Estimates for ideal, clean interfaces

[ML-r2SCAN+rVV10] Pm-3m Ni3Si(111) on Cmcm LaRh(010): W_sep = 2.68 J/m²
[ML-r2SCAN+rVV10] Pnma tin monosulfide (100)/Pm-3m barium stannate (110) junction: W_sep = 0.89 J/m²
[ML-r2SCAN+rVV10] P4/mmm BaNb4O6(100) on P4/mmm BaNb7O9(001): W_sep = 3.22 J/m²
[ML-r2SCAN+rVV10] Pm-3n V3Ge(110)/Pnma Ca3SiO(100) junction (remark: this method failed a lab check: work of separation): W_sep = 2.12 J/m²
[ML-r2SCAN+rVV10] Cmcm HfGe2(010) on Fm-3m ThN(100): W_sep = 3.25 J/m²
[ML-r2SCAN+rVV10] I4mm PZT 50/50 (110) [perovskite (100)]/P4/nmm thorium oxysulfide (001) junction: W_sep = 0.98 J/m²
[ML-r2SCAN+rVV10] I41md tantalum phosphide (101)/Cm boron carbide (010) junction (remark: this method failed a lab check: work of separation): W_sep = 3.41 J/m²
[ML-r2SCAN+rVV10] P42/mnm tantalum dioxide (110)/Fd-3m LiGa(111) junction: W_sep = 1.08 J/m²
[ML-r2SCAN+rVV10] P-3m1 silver subfluoride (01-11)/I-4 trinickel phosphide (101) junction: W_sep = 1.89 J/m²
[ML-r2SCAN+rVV10] I-4 CZTS(100)/Pnma calcium titanate (010) junction: W_sep = 0.42 J/m²
[ML-r2SCAN+rVV10] Pm-3m CoAl(100) on P21/c MoO2(010): W_sep = 2.91 J/m²
[ML-r2SCAN+rVV10] R-3m silver indium oxide (11-20)/Pmc21 AlInN2(010) [wurtzite (10-10)] junction: W_sep = 2.39 J/m²
[ML-r2SCAN+rVV10] Immm Nb3B4(001) on Fm-3m ThN(111): W_sep = 3.48 J/m²
[ML-r2SCAN+rVV10] Pbam Ru5Si3(100)/P4/nmm lanthanum fluorosulfide (001) junction (remark: this method failed a lab check: work of separation): W_sep = 1.75 J/m²
[ML-r2SCAN+rVV10] R-3m LiPb(11-20) on Fm-3m Li2S(111) (remark: this method failed a lab check: work of separation): W_sep = 0.47 J/m²
[ML-r2SCAN+rVV10] P63/mmc nickel antimonide (10-10)/P6/mmm ThNi2(0001) junction: W_sep = 3 J/m²